Machine-learning estimates, not calculations

estimated r²SCAN+rVV10 run on P63/mmc Nb2GaC(0001) on Pm-3m YbIn(100) finished: interface separation energy = 3.4 J m-2
estimated r²SCAN+rVV10 run on hexagonal NbN(10-10)/WN(10-10) junction finished: interface separation energy = 2.9 J m-2
estimated r²SCAN+rVV10 run on Hf(10-11)/Ga(111) junction finished: interface separation energy = 3.3 J m-2
estimated r²SCAN+rVV10 run on Nb5Ge3(110)/ScB12(110) junction finished: interface separation energy = 4.7 J m-2
estimated r²SCAN+rVV10 run on IrSi(011)/CaHBr(001) junction (remark: this method failed a lab check: work of separation) finished: interface separation energy = 0.3 J m-2
estimated r²SCAN+rVV10 run on Mo(110)/TlInTe2(110) junction (remark: this method failed a lab check: work of separation) finished: interface separation energy = 2.3 J m-2
estimated r²SCAN+rVV10 run on Cu(110)/tetragonal BaTiO3(110) junction (remark: this method failed a lab check: work of separation) finished: interface separation energy = 1.1 J m-2
estimated r²SCAN+rVV10 run on TaN(10-10) [P-6m2]/1T'-MoTe2(001) junction finished: interface separation energy = 0.5 J m-2
estimated r²SCAN+rVV10 run on hexagonal NbN(10-10)/Ti3Al(20-21) junction finished: interface separation energy = 4.2 J m-2
estimated r²SCAN+rVV10 run on P6/mmm LaGa2(0001) on Fm-3m Rb2TeCl6(111) (remark: this method failed a lab check: work of separation) finished: interface separation energy = 2.8 J m-2
estimated r²SCAN+rVV10 run on Imm2 Cu2GeTe3(101) on I4/mcm Ir3Si(001) finished: interface separation energy = 2.7 J m-2
estimated r²SCAN+rVV10 run on Ta2Ni(211)/Yb(111) junction finished: interface separation energy = 2.8 J m-2
estimated r²SCAN+rVV10 run on P63/mcm Mn5Ge3(10-10) on F-43m SiC(110) (remark: this method failed a lab check: work of separation) finished: interface separation energy = 2.5 J m-2
estimated r²SCAN+rVV10 run on YbIn(110)/Y2MoO6(110) junction (remark: this method failed a lab check: work of separation) finished: interface separation energy = 1.6 J m-2
estimated r²SCAN+rVV10 run on Hf(10-10)/HgPo(110) junction finished: interface separation energy = 2.8 J m-2
estimated r²SCAN+rVV10 run on V3Si(111)/TlI(001) junction (remark: this method failed a lab check: work of separation) finished: interface separation energy = 1.2 J m-2
estimated r²SCAN+rVV10 run on CoSi2(111)/Ti2O(10-10) junction finished: interface separation energy = 4.3 J m-2
estimated r²SCAN+rVV10 run on I4/mmm TiH2(101) on Pm-3m HfIr3(110) finished: interface separation energy = 4.3 J m-2
estimated r²SCAN+rVV10 run on Nb3S4(10-10)/NiMnSb(110) junction finished: interface separation energy = 1.5 J m-2
estimated r²SCAN+rVV10 run on Pnma GdGaO3(100) on F-43m CdSe(110) finished: interface separation energy = 0.6 J m-2
estimated r²SCAN+rVV10 run on TmOI(001)/V2Se9(110) junction finished: interface separation energy = 0.2 J m-2
estimated r²SCAN+rVV10 run on GaP(111)A/Y3TaO7(110) junction finished: interface separation energy = 1.5 J m-2
estimated r²SCAN+rVV10 run on FeNi(001)/Si2N2O(100) junction (remark: this method failed a lab check: work of separation) finished: interface separation energy = 2.7 J m-2
estimated r²SCAN+rVV10 run on MnPt(001)/CdTe(100) junction (remark: this method failed a lab check: work of separation) finished: interface separation energy = 1.3 J m-2